- MgS/GaSb on Al0.4375Ga0.5625As(001): ML-HSE06+SOC (remark: this method failed a lab check) hole barrier from the first layer into the second -2.49 eV
- interface of InP with In₀.₇₅Al₀.₂₅As₀.₆₂₅P₀.₃₇₅, pseudomorphic on In₀.₂₅Ga₀.₇₅As(001): ML-HSE06+SOC (remark: this method failed a lab check) hole barrier from the first layer into the second -0.21 eV
- interface of Al₀.₅Ga₀.₅As₀.₉₃₇₅Sb₀.₀₆₂₅ with Al₀.₃₇₅Ga₀.₆₂₅As₀.₈₁₂₅P₀.₁₈₇₅, pseudomorphic on GaAs(001): ML-HSE06+SOC (remark: this method failed a lab check) hole barrier from the first layer into the second 0.13 eV
- interface of Ga₀.₁₂₅In₀.₈₇₅As with In₀.₅Al₀.₅As₀.₃₇₅P₀.₆₂₅, pseudomorphic on GaAs(001): ML-HSE06+SOC (remark: this method failed a lab check) hole barrier from the first layer into the second 0.76 eV
- In0.75Ga0.25As/In0.0625Al0.6875Ga0.25As0.5625Sb0.4375 on In0.375Ga0.625As(001): ML-HSE06+SOC (remark: this method failed a lab check) hole barrier from the first layer into the second -0.02 eV
- interface of In₀.₃₇₅Al₀.₃₁₂₅Ga₀.₃₁₂₅As with In₀.₃₁₂₅Al₀.₃₇₅Ga₀.₃₁₂₅As, pseudomorphic on In₀.₃₇₅Ga₀.₆₂₅As(001): ML-HSE06+SOC (remark: this method failed a lab check) hole barrier from the first layer into the second 0.03 eV
- interface of ZnSe with Ga₀.₃₇₅In₀.₆₂₅As, pseudomorphic on GaAs(001): ML-HSE06+SOC (remark: this method failed a lab check) hole barrier from the first layer into the second -1.11 eV
- interface of Mg₀.₆₈₇₅Hg₀.₃₁₂₅Se with In₀.₁₂₅Al₀.₈₇₅As₀.₁₂₅Sb₀.₈₇₅, pseudomorphic on AlAs(110): ML-HSE06+SOC (remark: this method failed a lab check) hole barrier from the first layer into the second -1.66 eV
- interface of In₀.₅₆₂₅Ga₀.₄₃₇₅As₀.₀₆₂₅P₀.₉₃₇₅ with In₀.₅Ga₀.₅As₀.₈₇₅Sb₀.₁₂₅, pseudomorphic on InP(001): ML-HSE06+SOC (remark: this method failed a lab check) hole barrier from the first layer into the second -0.42 eV
- interface of Cd₀.₈₇₅Hg₀.₁₂₅S with InAs, pseudomorphic on InP(110): ML-HSE06+SOC (remark: this method failed a lab check) hole barrier from the first layer into the second -1.42 eV
- interface of InP₀.₄₃₇₅As₀.₅₆₂₅ with In₀.₃₁₂₅Al₀.₆₈₇₅As₀.₈₁₂₅Sb₀.₁₈₇₅, pseudomorphic on InP(001): ML-HSE06+SOC (remark: this method failed a lab check) hole barrier from the first layer into the second 0.00 eV
- interface of In₀.₁₈₇₅Al₀.₈₁₂₅As₀.₁₈₇₅P₀.₈₁₂₅ with Zn₀.₁₈₇₅Mg₀.₈₁₂₅S₀.₈₇₅Se₀.₁₂₅, pseudomorphic on GaAs(001): ML-HSE06+SOC (remark: this method failed a lab check) hole barrier from the first layer into the second 1.56 eV
- interface of GaSb₀.₇₅As₀.₂₅ with InP, pseudomorphic on GaSb(001): ML-HSE06+SOC (remark: this method failed a lab check) hole barrier from the first layer into the second 0.75 eV
- CdSe/Zn0.4375Cd0.0625Mg0.5Te on Zn0.125Cd0.875Se(001): ML-HSE06+SOC (remark: this method failed a lab check) hole barrier from the first layer into the second -0.58 eV
- interface of Al₀.₁₈₇₅Ga₀.₈₁₂₅As₀.₁₂₅Sb₀.₈₇₅ with AlSb₀.₅₆₂₅As₀.₄₃₇₅, pseudomorphic on GaSb(110): ML-HSE06+SOC (remark: this method failed a lab check) hole barrier from the first layer into the second 0.48 eV
- Al0.3125Ga0.6875As0.75P0.25/Ge on GaAs(001): ML-HSE06+SOC (remark: this method failed a lab check) hole barrier from the first layer into the second -0.85 eV
- interface of Mg₀.₅₆₂₅Cd₀.₄₃₇₅Se with ZnTe, pseudomorphic on InAs₀.₃₁₂₅P₀.₆₈₇₅(001): ML-HSE06+SOC (remark: this method failed a lab check) hole barrier from the first layer into the second -1.39 eV
- interface of In₀.₇₅Al₀.₁₈₇₅Ga₀.₀₆₂₅As₀.₉₃₇₅Sb₀.₀₆₂₅ with In₀.₂₅Al₀.₃₁₂₅Ga₀.₄₃₇₅Sb, pseudomorphic on InAs(001): ML-HSE06+SOC (remark: this method failed a lab check) hole barrier from the first layer into the second -0.57 eV
- interface of Al₀.₉₃₇₅Ga₀.₀₆₂₅As₀.₃₇₅Sb₀.₆₂₅ with Al₀.₃₁₂₅Ga₀.₆₈₇₅As₀.₄₃₇₅Sb₀.₅₆₂₅, pseudomorphic on In₀.₁₂₅Al₀.₈₇₅Sb(001): ML-HSE06+SOC (remark: this method failed a lab check) hole barrier from the first layer into the second -0.28 eV
- interface of AlSb with ZnTe₀.₅₆₂₅Se₀.₄₃₇₅, pseudomorphic on GaSb(001): ML-HSE06+SOC (remark: this method failed a lab check) hole barrier from the first layer into the second 0.53 eV
- interface of GaSb with Al₀.₉₃₇₅In₀.₀₆₂₅As, pseudomorphic on GaSb(001): ML-HSE06+SOC (remark: this method failed a lab check) hole barrier from the first layer into the second 0.80 eV
- interface of Al₀.₇₅Ga₀.₂₅As₀.₃₇₅P₀.₄₃₇₅Sb₀.₁₈₇₅ with Al₀.₂₅Ga₀.₇₅As₀.₅Sb₀.₅, pseudomorphic on AlAs₀.₆₈₇₅Sb₀.₃₁₂₅(001): ML-HSE06+SOC (remark: this method failed a lab check) hole barrier from the first layer into the second -0.54 eV
- interface of Al₀.₆₈₇₅In₀.₃₁₂₅P with GaP₀.₉₃₇₅As₀.₀₆₂₅, pseudomorphic on AlP(001): ML-HSE06+SOC (remark: this method failed a lab check) hole barrier from the first layer into the second -0.30 eV
- interface of In₀.₁₂₅Al₀.₈₇₅As₀.₀₆₂₅Sb₀.₉₃₇₅ with In₀.₁₈₇₅Al₀.₈₁₂₅As₀.₃₁₂₅Sb₀.₆₈₇₅, pseudomorphic on InAs(110): ML-HSE06+SOC (remark: this method failed a lab check) hole barrier from the first layer into the second 0.17 eV
- interface of Ge₀.₇₁₈₇₅Si₀.₂₈₁₂₅ with Ge₀.₆₂₅Si₀.₃₇₅, pseudomorphic on Si₀.₆₈₇₅Ge₀.₃₁₂₅(001): ML-HSE06+SOC (remark: this method failed a lab check) hole barrier from the first layer into the second 0.10 eV
- interface of Ga₀.₈₇₅Al₀.₁₂₅N with In₀.₂₅Al₀.₅Ga₀.₂₅N, pseudomorphic on ZnO(0001): ML-HSE06+SOC (remark: this method failed a lab check) hole barrier from the first layer into the second 0.04 eV
- interface of InAs with AlSb₀.₈₇₅As₀.₁₂₅, pseudomorphic on InP(110): ML-HSE06+SOC (remark: this method failed a lab check) hole barrier from the first layer into the second -0.21 eV
- interface of In₀.₈₁₂₅Ga₀.₁₈₇₅As₀.₆₂₅P₀.₃₇₅ with Al₀.₄₃₇₅In₀.₅₆₂₅As, pseudomorphic on InP(001): ML-HSE06+SOC (remark: this method failed a lab check) hole barrier from the first layer into the second 0.11 eV
- In0.3125Ga0.6875As/In0.5Al0.5As0.1875P0.8125 on GaAs(001): ML-HSE06+SOC (remark: this method failed a lab check) hole barrier from the first layer into the second 0.74 eV
- interface of Si with Si₀.₄₆₈₇₅Ge₀.₄₀₆₂₅Sn₀.₁₂₅, pseudomorphic on Si₀.₆₂₅Ge₀.₃₇₅(001): ML-HSE06+SOC (remark: this method failed a lab check) hole barrier from the first layer into the second -0.66 eV
- interface of In₀.₅Ga₀.₅As₀.₀₆₂₅Sb₀.₉₃₇₅ with Al₀.₂₅In₀.₇₅P, pseudomorphic on InP(001): ML-HSE06+SOC (remark: this method failed a lab check) hole barrier from the first layer into the second 1.46 eV
- interface of GaAs with Mg₀.₇₅Hg₀.₂₅S, pseudomorphic on GaAs(110): ML-HSE06+SOC (remark: this method failed a lab check) hole barrier from the first layer into the second 1.80 eV